Estimates from a network trained on simulations for known or invented materials (not simulated directly)

- CaCO$_{3}$ (P2$_{1}$/c), at 300 K: ML-r2SCAN meta-GGA lattice thermal conductivity without isotope scattering 2.70 W/mK
- Pd$_{2}$Ac$_{2}$O$_{5}$ (P4$_{2}$/m): ML-r2SCAN meta-GGA isotropic average of the lattice thermal conductivity tensor at room temperature without isotopic disorder (phonon Boltzmann equation, r2SCAN meta-GGA) 8.2 W/mK
- SiAsSe (Pnna), at 300 K: ML-r²SCAN+rVV10 lattice thermal conductivity without isotope scattering 6.0 W/mK
- AsP2Se6S2 (P-1), at 300 K: ML-r²SCAN+rVV10 lattice thermal conductivity without isotope scattering 0.81 W/mK
- RuP$_{4}$ (P$\bar{1}$), at 300 K: ML-r2SCAN meta-GGA lattice thermal conductivity without isotope scattering 30.1 W/mK
- Al$_{4}$Si$_{2}$SeS (I$\bar{4}$2d): ML-r²SCAN+rVV10 isotropic average of the lattice thermal conductivity tensor at room temperature without isotopic disorder (phonon Boltzmann equation, r2SCAN meta-GGA) 19.6 W/mK
- CdZn$_{3}$O$_{4}$ (Pmn2$_{1}$): ML-r2SCAN meta-GGA isotropic average of the lattice thermal conductivity tensor at room temperature without isotopic disorder (phonon Boltzmann equation, r2SCAN meta-GGA) 14.3 W/mK
- SrSc2F8 (C2/m): ML-r2SCAN meta-GGA isotropic average of the lattice thermal conductivity tensor at room temperature without isotopic disorder (phonon Boltzmann equation, r2SCAN meta-GGA) 2.96 W/mK
- Mg$_{4}$Te$_{3}$Se (Pmm2), temperature: 300: ML-r²SCAN+rVV10 isotropic average of the lattice thermal conductivity tensor at room temperature without isotopic disorder (phonon Boltzmann equation, r2SCAN meta-GGA) 10.8 W/mK
- KInAs4 (Fdd2), at 300 K: ML-r2SCAN meta-GGA lattice thermal conductivity without isotope scattering 1.28 W/mK
- Cs3LaSn4 (Pmmn): ML-r2SCAN meta-GGA isotropic average of the lattice thermal conductivity tensor at room temperature without isotopic disorder (phonon Boltzmann equation, r2SCAN meta-GGA) 0.44 W/mK
- MoTeSe (P-3m1): ML-r²SCAN+rVV10 isotropic average of the lattice thermal conductivity tensor at room temperature without isotopic disorder (phonon Boltzmann equation, r2SCAN meta-GGA) 24.0 W/mK
- AlCsSeS (Cc): ML-r²SCAN+D4 isotropic average of the lattice thermal conductivity tensor at room temperature without isotopic disorder (phonon Boltzmann equation, r2SCAN meta-GGA) 0.95 W/mK
- Mn$_{2}$SmNdAs$_{2}$O$_{2}$ (P$\bar{1}$): ML-r2SCAN meta-GGA isotropic average of the lattice thermal conductivity tensor at room temperature without isotopic disorder (phonon Boltzmann equation, r2SCAN meta-GGA) 5.2 W/mK
- Ti9B2H2PtO24 (I-4), at 300 K: ML-r2SCAN meta-GGA lattice thermal conductivity without isotope scattering 3.6 W/mK
- ZnBi2Se4 (I-4): ML-r2SCAN meta-GGA isotropic average of the lattice thermal conductivity tensor at room temperature without isotopic disorder (phonon Boltzmann equation, r2SCAN meta-GGA) 0.97 W/mK
- NiAgBF$_{6}$ (P$\bar{3}$1c), at 300 K: ML-r²SCAN+U lattice thermal conductivity without isotope scattering 1.39 W/mK
- W$_{4}$BiHg$_{2}$SmO$_{16}$ (P$\bar{1}$), at 300 K: ML-r2SCAN meta-GGA lattice thermal conductivity without isotope scattering 1.23 W/mK
- VSn$_{2}$O$_{6}$ (P2$_{1}$), at 300 K: ML-r²SCAN+U lattice thermal conductivity without isotope scattering 11.9 W/mK
- K$_{2}$O (C2), at 300 K: ML-r2SCAN meta-GGA lattice thermal conductivity without isotope scattering 1.66 W/mK
- NaYC$_{2}$O$_{6}$ (C2/c), at 300 K: ML-r2SCAN meta-GGA lattice thermal conductivity without isotope scattering 1.85 W/mK
- MnTiCaO$_{5}$ (C2/c): ML-r2SCAN meta-GGA isotropic average of the lattice thermal conductivity tensor at room temperature without isotopic disorder (phonon Boltzmann equation, r2SCAN meta-GGA) 3.7 W/mK
- Bi$_{2}$Ag$_{3}$K$_{2}$Cs (R$\bar{3}$m), at 300 K: ML-r²SCAN+rVV10 lattice thermal conductivity without isotope scattering 0.59 W/mK
- MgSi2Se5 (Cm), at 300 K: ML-r²SCAN+rVV10 lattice thermal conductivity without isotope scattering 2.89 W/mK
- CaNaAs (P$\bar{6}$2m), at 300 K: ML-r²SCAN+rVV10 lattice thermal conductivity without isotope scattering 3.5 W/mK
- Mg$_{2}$Yb$_{5}$KB$_{4}$O$_{16}$ (Pmmm), at 300 K: ML-r2SCAN meta-GGA lattice thermal conductivity without isotope scattering 3.17 W/mK
- Ca3ZnSe4 (Pmn21), temperature: 300: ML-r²SCAN+rVV10 isotropic average of the lattice thermal conductivity tensor at room temperature without isotopic disorder (phonon Boltzmann equation, r2SCAN meta-GGA) 2.51 W/mK
- Zr$_{2}$Ni$_{3}$O$_{7}$ (Cmc2$_{1}$): ML-r2SCAN meta-GGA isotropic average of the lattice thermal conductivity tensor at room temperature without isotopic disorder (phonon Boltzmann equation, r2SCAN meta-GGA) 5.2 W/mK
- InAgBr$_{4}$ (P$\bar{4}$2c), at 300 K: ML-r²SCAN+rVV10 lattice thermal conductivity without isotope scattering 0.280 W/mK
- MoTa$_{2}$Dy$_{2}$CaN$_{6}$ (C222$_{1}$): ML-r2SCAN meta-GGA isotropic average of the lattice thermal conductivity tensor at room temperature without isotopic disorder (phonon Boltzmann equation, r2SCAN meta-GGA) 26.1 W/mK
- Ga$_{2}$FeS$_{4}$ (I$\bar{4}$), temperature: 300: ML-r²SCAN+rVV10 isotropic average of the lattice thermal conductivity tensor at room temperature without isotopic disorder (phonon Boltzmann equation, r2SCAN meta-GGA) 12.2 W/mK
- Zr2Si3Sn2PbSe12 (P-1), at 300 K: ML-r²SCAN+rVV10 lattice thermal conductivity without isotope scattering 0.61 W/mK